Values estimated by a neural network for possibly hypothetical materials (not calculations).

ML-r2SCAN+rVV10 run on Pnma Sb2S3(100) on P4/nmm CuMnAs(100) (remark: this method failed a lab check) finished: interfacial work of separation = 0.94 J m⁻²
ML-r²SCAN run on HfTiAsP (space group P-3m1) finished: shear elastic modulus = 87 GPa